Surrogate-model predictions

| crystal | theory | remark | interfacial cleavage energy [J m-2] |
|---|---|---|---|
| Sb (0001)/Si2N2O (010) (sinoite structure) interface | surrogate r²SCAN+rVV10 | this method failed its lab check | 0.52 |